Machine-learning estimates, not calculations

formula & method & remark & work of separation per unit area [J/m²] \\
\hline
Fm-3m Al(111) on Pm-3m ScAl3(100) & estimated r2SCAN+rVV10 & - & 2 \\
marcasite-type NiSb$_{2}$(101)/half-Heusler ZrCoBi(100) junction & estimated r2SCAN+rVV10 & this method failed a lab check: work of separation & 2 \\